Approximate values from a learned model for materials that may not exist.

Task: estimate the ML-DFT (r2SCAN) result for Hf7O32PoSr16 in P2/m, no. 10.
Answer: volume per atom 15.4 Å³ per atom